A fitted model's guesses for real and hypothetical materials (not simulated directly)

| Compound | Space group | Functional | Total infrared intensity [km/mol] |
|---|---|---|---|
| C<sub>24</sub>As<sub>20</sub>BK | I-42m | ML-r2SCAN+rVV10 and r2SCAN | 1588 |
| Si<sub>4</sub>H<sub>14</sub>Cl<sub>2</sub>O<sub>10</sub>Te<sub>2</sub>V<sub>2</sub> | P1 | ML-r2SCAN+U+rVV10 and r2SCAN+U | 9530 |
| Y2O2Se | P-3m1 | ML-r2SCAN meta-GGA | 3730 |
| Ca<sub>4</sub>Fe<sub>3</sub>W<sub>2</sub>BrO<sub>13</sub> | P-1 | ML-r2SCAN+U and HSE06 | 21834 |